These notes report only estimates from a machine-learned model of what the named methods would give, not calculations or measurements. Some random noise has been added.

For Mg occupying one Ge site at the ZrGe2 (C49)/Ge(111) interface (remark: an idealized interface), estimated r2SCAN gives the interface segregation energy (lowest-energy interface site minus semiconductor bulk site) as -2.1 eV.
Modelling the IrGe (MnP type)/Si(111) heterointerface hosting an interstitial Nb atom (remark: an idealized interface) with estimated r2SCAN, one finds that the dopant segregation energy (best interface site relative to the semiconductor interior, negative if the interface is preferred) is -2.5 eV.
Entry for germanium with the Zr interstitial sitting right next to the Cu-on-Ge substitution: estimated HSE06 pair binding energy (neutral charge states, negative if unbound) = about 2.4 eV.
Question: For a layer of Nb(110) on a substrate of LiF(110) (rock salt structure) with Cl at 1/4 monolayer coverage sandwiched between them (remark: not checked against measurements), what is the separation energy per unit area (after relaxation, impurity kept on the side that minimizes the energy) in estimated r2SCAN? Answer: about 0.2 J/m².
With the estimated r2SCAN+rVV10 functional, the interfacial work of separation (both surfaces relaxed, impurity retained by the one that binds it more strongly) for the Pd(111)/polar orthorhombic hafnia-type HfO2(110) stack with an amount of H equivalent to 0.18 ML between the layers (remark: this method failed a lab check: a work of adhesion's change between two substrates) works out to 1.6 J/m².
Here the energy of segregation (dopant at the optimal interface site minus dopant in the semiconductor) for one Al atom in place of a host Si atom where amorphous B0.9Hf0.1O1.55 meets Si(001) (remark: an idealized interface; a learned potential made the glass) is given by estimated r2SCAN as -0.6 eV.
Here the defect-defect binding energy for a single Cu atom replacing W paired with Sc at an interstitial site at nearest-neighbour distance in WS2 (P63/mmc) (remark: all defects neutral) is given by estimated HSE06 as 4.3 eV.
Checked the estimated HSE06 defect-defect binding energy for the nearest-neighbour configuration of Al on the W sublattice and a single Mn interstitial in bulk 2H-WS2 (remark: all defects neutral) and got about 1.4 eV.
Q: What is the estimated HSE06 incremental binding energy (separate cluster and interstitial minus the combined complex, all neutral) for the F_i defect attached to the Ga4V complex in germanium? A: 2.8 eV.
